Estimates from a network trained on simulations (not first-principles results).

ML-DFT-r2SCAN run on RbBaNpO4 (I4mm) finished: formation energy with spin-orbit coupling = -2.99 eV/atom
ML-r²SCAN shifted to the HSE06 gap run on CoGe2S4 (C2) finished: estimated onset above band gap = 0.192 eV
ML-r²SCAN shifted to the HSE06 gap run on CsCoH5Rh (P2/c) finished: refractive index at 589 nm (along c) = 2.89
ML-DFT-r2SCAN run on Sc4Co2Cu (R-3m) finished: largest spin moment within a sphere = 0.95 μB
ML-DFT-r2SCAN run on Sr6Pm2Cu8Rh3 (C2/m) (remark: 4f moments left out) finished: magnetic moment = 0.001 μB/atom
ML-DFT-r2SCAN run on Ga3LuO6 (R-3), 300 K finished: lattice thermal conductivity in 100 nm grains = 3.41 W/(m K)
ML-DFT-r2SCAN run on Sr6Ga2Sn (Immm) finished: width of hyperbolic range = 0.000 eV
ML-r²SCAN shifted to the HSE06 gap run on Li2LaAlO4 (Pmn21) finished: direct absorption at 589 nm = 0.0 per μm
ML-r²SCAN, against HSE06's band edges run on ZnAlPSe (R3m), Cr-on-Zn substitution finished: defect's deepest level, from the nearer band edge = 1.02 eV
ML-r²SCAN + SOC run on Y2BaNiO6 (P21/c) finished: conduction spin splitting = 0.0 meV
ML-DFT-r2SCAN run on Au2TiIn (P63/mmc) finished: highest plasma frequency = 3.11 eV
ML-DFT-r2SCAN run on C22H20F4I2N4O2 (P-1) finished: density = 1.96 g/cm³
ML-DFT-r2SCAN run on HoIrOs2Pt6Au (Cmm2) finished: formation energy with spin-orbit coupling = -0.28 eV/atom
ML-DFT-r2SCAN run on VNi3Pt4 (C2/m) finished: elastic constant (C33) = 364 GPa
ML-DFT-r2SCAN run on CaCo2C2 (I4/mmm) finished: reflectance (450 nm) = 39.1 %
ML-DFT-r2SCAN run on Ca3Y10Mg2O20 (C2/m) finished: vibrational free energy (298 K) = 32 meV/atom
ML-DFT-r2SCAN run on ZrNi6Bi6 (Immm) finished: elastic constant (C13) = 75 GPa
ML-DFT-r2SCAN run on ScSGe (Cmcm) finished: states at the Fermi level = 0.288 per eV per atom
ML-r²SCAN+U run on NiP4O11 (P21/c) finished: lead of parallel spins over the best other order = 1 meV per magnetic atom
ML-DFT-r2SCAN run on RbN2OsO4 (I-4m2) finished: distance to the next conduction band of its spin = 0.06 eV
ML-DFT-r2SCAN run on Rh3Zn (Pm-3n) finished: permittivity at 633 nm (ε2) = 27.8
ML-r²SCAN shifted to the HSE06 gap run on NaBaZr2F11 (I4/m) finished: refractive index at 589 nm (across c) = 1.55
ML-r²SCAN+U run on B2CuO4 (Cmce), neutral vacancy on the O sublattice, O-rich finished: change of net moment = 0.02 μB
ML-DFT-r2SCAN run on LiCaSb (P4/nmm) finished: r2SCAN gap without the coupling = 0.88 eV
ML-r²SCAN+rVV10 shifted to the HSE06 gap run on KInI14 (P-3c1) finished: onset of direct absorption at 1 per μm = 2.05 eV
ML-DFT-r2SCAN run on CuSiB6Ir3W (Imm2) finished: interband ε2 (3 eV) = 15.6
ML-DFT-r2SCAN run on Ca2AuSi3 (Fmmm) finished: resistivity times mean free path along worst axis = 98 ×10⁻¹⁶ Ω m²
ML-DFT-r2SCAN run on C5H6N2S5 (P-1) finished: r2SCAN gap without the coupling = 2.13 eV
ML-DFT-r2SCAN run on Au3SnSb2 (I4/mmm) finished: bulk over shear modulus = 4.17
ML-r²SCAN+U shifted to the HSE06 gap run on WTiO4 (P1) finished: birefringence at 589 nm = 0.66
ML-DFT-r2SCAN run on LaAuAg (I-4m2) finished: interband ε2 (0.5 eV) = 45.4
ML-DFT-r2SCAN run on Ba6NiPt2Ag (R3) finished: elastic constant (C33) = 33 GPa